These calculated values have been blurred a little, so none is exact.

Approximate HSE | P on Ge's site next to P on Ge's site in diamond-cubic Ge (Fd-3m) | pair binding energy (positive = bound) for neutral defects | 0.29 eV
Density functional theory with approximate HSE puts the pair binding energy (positive = bound) for neutral defects for a lithium interstitial defect adjacent to a hafnium substitutional on silicon (Liᵢ–Hf_Si) in α-quartz SiO₂ (P3₂21) at 1.07 eV.
The approximate HSE number for the pair binding energy (positive = bound) for neutral defects of F on O's site next to interstitial O in HfZrO4 (Pc, an ordered alloy) (remark: the host may rearrange around F_O–O_i(0)) is about 2.5 eV.
The pair binding energy (positive = bound) for neutral defects obtained with approximate HSE for a tungsten substitutional on indium adjacent to a gallium antisite on the zinc site (W_In–Ga_Zn) in ZnGaInO₄ (P2/m, alloy with ordered site occupancy) is -0.7 eV.
The entry for a tin vacancy adjacent to a sodium substitutional on tin (V_Sn–Na_Sn) in α-SnO (P4/nmm) records the approximate HSE pair binding energy (positive = bound) for neutral defects as about -0.43 eV.
The short answer is that the approximate HSE pair binding energy (positive = bound) for neutral defects for a hydrogen interstitial defect adjacent to a molybdenum substitutional on indium (Hᵢ–Mo_In) in c-In₂O₃ is about -0.1 eV.
The approximate HSE result for the pair binding energy (positive = bound) for neutral defects of substitutional indium adjacent to substitutional aluminum (In_Ge–Al_Ge) in Ge-I is about -0.16 eV.
In this work, the pair binding energy (positive = bound) for neutral defects for a nitrogen substitutional on oxygen adjacent to a nitrogen substitutional on oxygen (N_O–N_O) in ZrHfO₄ (Pc, alloy with ordered site occupancy) at the approximate HSE level is 1.10 eV.
The approximate HSE result for the pair binding energy (positive = bound) for neutral defects of Si on Zn's site next to Si on Zn's site in wurtzite ZnO (P63mc) (remark: Si_Zn–Si_Zn(+4) may not be converged) is -2.7 eV.
According to approximate HSE, the pair binding energy (positive = bound) for neutral defects for a lithium interstitial defect adjacent to a beryllium substitutional on gallium (Liᵢ–Be_Ga) in beta-Ga₂O₃ (C2/m) equals 3.7 eV.
Note on a tungsten substitutional on hafnium adjacent to an aluminum substitutional on hafnium (W_Hf–Al_Hf) in ZrHfO₄ (Pc, alloy with ordered site occupancy): pair binding energy (positive = bound) for neutral defects with approximate HSE is 2.39 eV.
For a system consisting of a phosphorus substitutional on silicon adjacent to a boron substitutional on silicon (P_Si–B_Si) in hafnon (HfSiO₄), the approximate HSE pair binding energy (positive = bound) for neutral defects is 6.09 eV.
Approximate HSE | Ge on Si's site next to Mg on Si's site in alpha-quartz SiO2 (P3221) (remark: the host may rearrange around Mg_Si(0)) | pair binding energy (positive = bound) for neutral defects | 0.73 eV
In the approximate HSE description of Sr on Hf's site next to Y on Zr's site in HfZrO4 (Pc, an ordered alloy) (remark: the host may rearrange around Sr_Hf–Y_Zr(0)), the pair binding energy (positive = bound) for neutral defects is about 0.12 eV.
Modelling a tin substitutional on gallium adjacent to a fluorine substitutional on oxygen (Sn_Ga–F_O) in ZnGaInO₄ (P2/m, alloy with ordered site occupancy) with approximate HSE, one finds that the pair binding energy (positive = bound) for neutral defects is about 0.19 eV.
